Machine-learning estimates, not calculations

crystal	functional	remark	result
trigonal Ti₃O(0001) deposited on hexagonal BaAg₅(0001)	surrogate r²SCAN+rVV10	-	work of separation (WoS) 3.13 J/m2
hexagonal Cd(10-10) deposited on β-K₂SO₄(001)	surrogate r²SCAN+rVV10	this method failed a lab check: work of separation	work of separation (WoS) 0.26 J/m2
cubic Nb₃Ge(111) deposited on tetragonal Mo₂B(101)	surrogate r²SCAN+rVV10	-	work of separation (WoS) 4.8 J/m2
tetragonal Zr₃Te(110) deposited on tetragonal CaHCl(001)	surrogate r²SCAN+rVV10	this method failed a lab check: work of separation	work of separation (WoS) 0.58 J/m2
Cmcm Zr3AlN(010) on P6222 NbGe2(0001)	surrogate r²SCAN+rVV10	-	work of separation (WoS) 4.06 J/m2
FeB-structured ZrSi(210) covered by Ce(001)	surrogate r²SCAN+rVV10	this method has passed no lab check, and failed one on pairs that react	interfacial cleavage energy 2.32 J/m2
body-centered tetragonal In(001) deposited on tetragonal KAlF₄(001)	surrogate r²SCAN+rVV10	this method failed a lab check: work of separation	work of separation (WoS) 0.16 J/m2
FeB-structured TiSi(110) covered by Os(0001)	surrogate r²SCAN+rVV10	this method has passed no lab check, and failed one on pairs that react	interfacial cleavage energy 4.15 J/m2
Cmcm ScSi(010) on R-3m CsICl2(01-12)	surrogate r²SCAN+rVV10	this method failed a lab check: work of separation	work of separation (WoS) 1.79 J/m2
cubic TiN(100) deposited on cubic RbAu(110)	surrogate r²SCAN+rVV10	this method failed a lab check: work of separation	work of separation (WoS) 0.73 J/m2
tetragonal TaO₂(100) deposited on cubic Rb₂O(100)	surrogate r²SCAN+rVV10	this method failed a lab check: work of separation	work of separation (WoS) 0.55 J/m2
I-42d CuAlS2(110) on Pnma Ca3SiO(001)	surrogate r²SCAN+rVV10	-	work of separation (WoS) 1.28 J/m2
cubic TiC(100) deposited on orthorhombic Nb₂B₃(010)	surrogate r²SCAN+rVV10	-	work of separation (WoS) 3.42 J/m2
orthorhombic HfSi₂(010) deposited on rhombohedral Bi(01-12)	surrogate r²SCAN+rVV10	-	work of separation (WoS) 1.81 J/m2
monoclinic TaS₃(10-2) deposited on monoclinic TiO(20-1)	surrogate r²SCAN+rVV10	-	work of separation (WoS) 1.64 J/m2
P63/mmc VP(10-10) on P42/mnm MgF2(100)	surrogate r²SCAN+rVV10	this method failed a lab check: work of separation	work of separation (WoS) 0.24 J/m2